The Mo_Sc + Sc_Mo antisite pair in Mo1 Pd5 Sc4 (space group P4/mmm, No. 123) (charge: 0) was studied in ML-r2SCAN, where its ΔE for site exchange of a nearby atom pair equals 0.79 eV.

A neutral vacancy on the Ca sublattice (V_Ca) in Ag1 Ca2 Sn3 Te4 (space group P-3m1, No. 164) (at the Ca-rich extreme) was studied in ML-r2SCAN, where its defect formation energy equals 3.82 eV.

Within ML-r2SCAN with HSE06 band edges, an YB12/Ge(100) Schottky contact (remark: this method failed a lab check) is found to have a φ_Bn of 0.49 eV.

Within ML-r2SCAN, TlW on amorphous SiO2 (remark: a learned potential made the glass) is found to have a W_sep (unrelaxed) of 0.16 J m⁻².

Within ML-r2SCAN+rVV10, Ca1 Rb1 Se3 Tl1 (space group Cc, No. 9) (temperature: 300) is found to have a directionally averaged lattice thermal conductivity κ_l at 300 K for a monoisotopic composition (Peierls–Boltzmann equation, r2SCAN) of 0.49 W m-1 K-1.

Within ML-r2SCAN, a MoPt electrode on HfO2, with 4.5 O/nm² at the interface (remark: a learned potential made the glass) is found to have a W_sep (unrelaxed) of 3.01 J m⁻².

A vacancy on the N sublattice (V_N) in monoclinic Li3BN2 was studied in ML-DD-RSH-CAM (remark: further charges may be stable), where its trap level E_t − E_v (0/-1) equals 5.14 eV.

Within ML-r2SCAN+rVV10 with HSE06 band edges, cubic SrF2(111)/monoclinic Ag2SiS3(10-1) is found to have a band offset VBM(SrF2) − VBM(Ag2SiS3) of -3.80 eV.

a film of NiAl(110) on rock salt-type NaF(001) was studied in ML-r2SCAN+rVV10 with HSE06 band edges, where its φ_Bn equals 3.32 eV.

Within ML-r2SCAN, an ErSb/GaAs(100) Schottky contact is found to have a specific interface energy γ_i of 0.31 J m⁻².

P1 Pd5 W1 (space group P4/mmm, No. 123) was studied in ML-r2SCAN, where its compression modulus equals 202 GPa.

a-Se-S-As-Te (26 at.% S, 21 at.% As and 14 at.% Te, balance Se) was studied in ML-r2SCAN with HSE06's shift (remark: a learned potential made the glass; this method failed a lab check), where its estimated E_Tauc equals 1.28 eV.

Within ML-RPBE, a (111)-oriented surface of Ga1 Hf1 Ir5 (space group Fm-3c, No. 226) is found to have an adsorption energy of CO calculated with the RPBE functional of -2.03 eV.

a tetragonal Ta5Ge3(101)/cubic ZnS(100) Schottky contact was studied in ML-r2SCAN+rVV10 with HSE06 band edges (remark: this method failed a lab check), where its φ_Bn equals 1.54 eV.

A (100)-oriented surface of Ga2 Ge1 O5 (space group Pnnm, No. 58) was studied in an ML model of the study of adsorption in HSE06+D4 (starting from r2SCAN's structures), where its H adsorption energy (HSE06+D4) equals -0.36 eV.

The Nb_S + S_Nb antisite pair in Nb3 S4 (space group P63/m, No. 176) (charge: 0) was studied in ML-r2SCAN+rVV10, where its ΔE for site exchange of a nearby atom pair equals 7.80 eV.